Machine-learning estimates, not calculations

We ran ML-predicted r2SCAN+rVV10 on the BaSnO3(100)/SrZn2As2(10-11) interface and found that its separation work is 1.6 J/m2.

We ran ML-predicted r2SCAN+rVV10 on the TiTe2(0001)/Mg(10-10) interface and found that its separation work is 0.8 J/m2.

When the SrMg(110)/Lu(10-11) interface is calculated with ML-predicted r2SCAN+rVV10, the separation work is 1.5 J/m2.

When the β-W(100)/TiSi(210) interface is calculated with ML-predicted r2SCAN+rVV10, the separation work is 4.6 J/m2.

We ran ML-predicted r2SCAN+rVV10 on the Zr(0001)/NdMg2(110) interface and found that its separation work is 2.4 J/m2.

We ran ML-predicted r2SCAN+rVV10 on the B2O3(01-11)/AlInAs2(100) [zincblende (110)] interface and found that its separation work is 0.3 J/m2.

We ran ML-predicted r2SCAN+rVV10 on the Ta2Se(001)/CsF(100) interface (remark: this method failed a lab check: work of separation) and found that its separation work is 0.3 J/m2.

We ran ML-predicted r2SCAN+rVV10 on the Pt(100)/KH(110) interface (remark: this method failed a lab check: work of separation) and found that its separation work is 2 J/m2.

When BiOCl(001) (matlockite structure) covered by Ag(001) is calculated with ML-predicted r2SCAN+rVV10 (remark: this method failed a lab check: a work of adhesion's change between two substrates), the ideal work of separation (W_sep) is 0.5 J/m2.

We ran ML-predicted r2SCAN+rVV10 on P6/mmm LaCu2(10-11) on Pnma IrGe(001) and found that its separation work is 3 J/m2.

We ran ML-predicted r2SCAN+rVV10 on the Fe3Al2Si4(010)/Nb2Se(001) interface and found that its separation work is 1.5 J/m2.

When the Ba3SnO(100)/Ru2Si(100) interface is calculated with ML-predicted r2SCAN+rVV10, the separation work is 2.6 J/m2.